Values estimated by a neural network for real and hypothetical materials (not simulated directly).

Compound, Symmetry, Case, Functional, Remark, Result
MoAc2O6, I4_1/acd, -, ML-r²SCAN, -, static dielectric constant 15
C6H8N2O4S, P2_1/m, -, ML-HSE, -, predicted band gap 4.0 eV
HgCu2GeSeS3, Cm, titanium substituting for copper, ML-r2SCAN with HSE06 band edges, further charges may be stable, transition level above valence band (+1/0) 0.9 eV
"non-crystalline As–Te–Se (38 at.% As, 45 at.% Te and 17 at.% Se)", -, -, ML-r2SCAN with HSE06's shift, a learned potential made the glass; this method failed a lab check, predicted Tauc gap 0.8 eV